- SrCaZnSb2: ML-estimated v_L ~ 3800 m/s